Estimates, from a fitted model

Columns: ML-estimated melting temperature T_m [K]; ML-estimated tensile modulus [GPa]; ML-estimated mean atomic volume [Å³]; ML-estimated Debye temperature [K]
PdPt3 | 1872, 170, 14.9, 249
Li2Ge | 1051, 67, 15.5, 412
KSbO2 | 939, 40, 19.1, 243
F | 78.0, 9, 15.2, 157
CoAlBr4 | 621, 20, 29, 146
SrClI | 975, 34, 32, 182
MoC | 2913, 546, 10.3, 756
Cu2B2O5 (#2) | 1278, 100, 10.2, 460
Sc2GeCl2 | 1318, 63, 23, 322
Sm2Sn4S11 | 1264, 67, 23, 266
CsPrBe3S5 | 1678, 72, 21, 321
Co3Bi2S2 | 1053, 80, 17.7, 224
Sn7Os3 | 1574, 110, 21, 235
Yb3Li11 | 522, 13, 25, 196
EuHfVCdP2 | 1662, 130, 19.8, 277
LaRh5 | 1994, 190, 17.4, 316